Estimates, from a fitted model

Columns: ML-estimated Debye temperature [kelvins]; ML-estimated volume modulus [gigapascals]
Fe₃Ni₅Gd₂ | 307 121
Sc₀.₈₄Mg₀.₁₆Fe₂ | 414 123
Sn₂Zr₄O | 268 127
LaGe₃Pd | 278 95
EuSi₄Al₁₂ | 424 76
Ba0.85IrPd3As12 | 276 101
TmP₃Os₂Pd₇ | 252 188
Pt₇Pd₄Sn₃Tb₆ | 231 129
FeSe₀.₉₂S₀.₀₈ | 211 35.7
Sc₀.₁Ta₀.₉ | 250 175
NbPt2Si | 221 230
MgTi₃C | 553 124
SrGa₀.₆₅Al₀.₃₅Ge | 276 50
NiSc₆Sb₂ | 300 74
K0.95Ni1.86Te0.4Se1.6 | 197 37.4
LaZn₀.₆Ge₀.₀₂Sb₁.₉₈ | 244 66
Ru₃LaAs₂ | 336 149
Sn12Mo | 191 56
HgNi₂Co | 256 154
PTiS₂ | 391 61
PdIn6Si2O9 | 369 128
TlZrMnC | 286 113
BaBe2P9 | 394 51
Mo₃LiK₂O₁₂F₃ | 269 27.2
SiIrPbSe (No. 225) | 163 92
W₃GaAl₂ (No. 213) | 349 222
Ni₃SrAs | 263 93
Li2Sn15S4O28 | 404 120
V₀.₈₇NiBi₀.₂₅P₀.₇₅ | 382 163
Co₁₁TaY | 374 167
HoSn₁₂Ru₄ | 257 101
FeKP | 296 34.5